Wherever a method is named below, the value is a machine-learned estimate of what it would give, not a calculation or measurement. Some random noise has been added.

The surrogate HSE06 hybrid DFT value of the binding energy (positive if they attract) (between neutral defects) for the bismuth-fluorine pair (BiO–FO) in rutile titanium dioxide is 1.9 eV.
Method: surrogate HSE06 hybrid DFT; property: pairwise binding energy; structure: barium substituting for Te as a nearest neighbour of substitutional oxygen on the Mo site in molybdenum ditelluride monolayer (remark: all defects neutral); value: about 3.17 eV.
Note on the complex formed by C in an interstitial position and a Nb atom occupying a Sr lattice site in tetragonal SrTiO3: association energy (neutral defects, positive means attraction) with surrogate HSE06 hybrid DFT is about 4.5 eV.
For P on O's site next to interstitial C in wurtzite BeO (P63mc), the binding energy (positive if they attract) (between neutral defects) at the surrogate HSE06 hybrid DFT level of theory is 3.0 eV.
In this work, the binding energy (positive if they attract) (between neutral defects) for Mn(i)-Li(i) in cubic CaF2 at the surrogate HSE06 hybrid DFT level is 0.6 eV.
Density functional theory with surrogate HSE06 hybrid DFT puts the pairing energy for neutral defects (isolated defects minus complex) for the $\mathrm{Nb_{i}}$–$\mathrm{As_{Sn}}$ complex in tetragonal SnO at 0.55 eV.
With surrogate HSE06 hybrid DFT, the binding energy (energy released when two neutral defects form a neutral pair) for a defect pair in tungsten diselenide monolayer with an added tantalum atom on top of the layer next to an added vanadium atom on top of the layer is 2.5 eV.
Q: What is the surrogate HSE06 hybrid DFT defect binding energy (pair and separate parts all uncharged, positive means bound) for oxygen occupying one S site as a nearest neighbour of an adsorbed fluorine atom in molybdenum disulfide monolayer? A: 1.11 eV.
We report the surrogate HSE06 hybrid DFT E_bind for neutral defects (positive = bound) for a complex of an interstitial titanium atom and yttrium-site tantalum in cubic yttrium oxide (Ia-3) as about 0.8 eV.
Within the surrogate HSE06 hybrid DFT approximation, the pair binding energy for an added lithium atom on top of the layer and a single iron adatom on neighbouring sites in tungsten diselenide monolayer (remark: all defects neutral) takes the value 0.9 eV.
With the surrogate HSE06 hybrid DFT functional, the binding energy (positive if they attract) (between neutral defects) for a Mg_Al-Sr_Al pair in zinc-blende AlAs works out to 0.6 eV.
Here the binding energy Eb for neutral defects (> 0 is attractive) for the Auᵢ-Auᵢ complex in beta-Ga₂O₃ (C2/m) is given by surrogate HSE06 hybrid DFT as 0.4 eV.
For a system consisting of a Na–Bi defect pair (Na_Zn–Bi_O) in B4 zinc monoxide, the surrogate HSE06 hybrid DFT complex binding energy (positive means attraction) for neutral pair from neutral constituents is about 1.2 eV.
Turning to Te on N's site next to Zr on Si's site in beta-Si3N4 (P63/m), the surrogate HSE06 hybrid DFT binding energy (energy released on pairing) for neutral pair from neutral constituents amounts to 0.75 eV.
The surrogate HSE06 hybrid DFT functional places the binding energy (positive if they attract) (between neutral defects) for the S_O–Al_i complex in anatase (TiO2) at about -0.2 eV.
The surrogate HSE06 hybrid DFT result for the binding energy (positive if they attract) (between neutral defects) of a pair made of a silicon-on-beryllium substitution and chlorine in an interstitial position in wurtzite beryllia is 5.2 eV.
